Estimated by a model fitted to DFT

Crystal  Method  Remark  Result
Ta₄N₅(100) (I4/m)/NbO(100) (Pm3̄m) stack  estimated r2SCAN+rVV10  -  interface separation energy 3.22 J m⁻²
Si(110) (Fd3̄m)/MgGeP₂(100) (I4̄2d) stack  estimated r2SCAN+rVV10  -  interface separation energy 1.73 J m⁻²
P-62m TaN(10-11) on P63mc GaN(11-20)  estimated r2SCAN+rVV10  this method failed a lab check: work of separation  interface separation energy 2.2 J m⁻²
P42/mnm ZnF2(100) on F-43m InSb(100)  estimated r2SCAN+rVV10  -  interface separation energy 0.55 J m⁻²
R3m NiS(11-20) on Cmcm Y3Ge4(001)  estimated r2SCAN+rVV10  -  interface separation energy 1.96 J m⁻²
BP(100) (F4̄3m)/SrTiO₃(100) (Pm3̄m) stack  estimated r2SCAN+rVV10  -  interface separation energy 2.46 J m⁻²
Al(001) in contact with Ta-terminated Ta₂N(101̄1)  estimated r2SCAN+rVV10  this method has passed no lab check, and failed one on pairs that react  work of interfacial separation per unit area 3.94 J m⁻²
NiS(112̄0) (R3m)/Au(110) (Fm3̄m) stack  estimated r2SCAN+rVV10  -  interface separation energy 1.44 J m⁻²
BiO₂(111̄) (C2/c)/Cs₂P₃(001) (Fmmm) stack  estimated r2SCAN+rVV10  -  interface separation energy 0.92 J m⁻²
I4/mcm Ir3Si(110) on P63/mmc Zn(10-10)  estimated r2SCAN+rVV10  -  interface separation energy 4.06 J m⁻²
P63/mmc AuSn(10-11) on Fm-3m HfN(100)  estimated r2SCAN+rVV10  -  interface separation energy 1.97 J m⁻²
Pb(001) in contact with ZnF₂(110)  estimated r2SCAN+rVV10  this method failed a lab check: a work of adhesion's change between two substrates  work of interfacial separation per unit area 0.44 J m⁻²